To the reader: each result here is what a machine-learned model estimates the named functional would give, not a calculation or measurement. Some random noise has been added.

The table lists the ML-estimated HSE06 hybrid DFT binding energy E$_{b}$ (neutral defects, positive means attraction) for Au on Ge's site next to Mn on Ge's site in zinc-blende SiGe (F-43m, an ordered alloy) as 0.6 eV.
The ML-estimated HSE06 hybrid DFT value of the E$_{bind}$ (> 0 is attractive) for neutral defects for the Sn$_\text{Si}$–Ta$_\text{Ge}$ pair in zincblende SiGe (ordered alloy) is 0.80 eV.
The ML-estimated HSE06 hybrid DFT number for the interstitial binding energy (relative to the existing neutral cluster and a distant neutral interstitial, positive if bound) of the complex formed when the oxygen interstitial joins the vacancy-dopant cluster B2V in diamond cubic Si (Fd-3m) is 3.1 eV.
According to ML-estimated HSE06 hybrid DFT, the interstitial-to-cluster binding energy for the dopant-decorated vacancy N3V in α-Ge after capturing a single molybdenum interstitial (remark: all defects neutral) equals 3.11 eV.
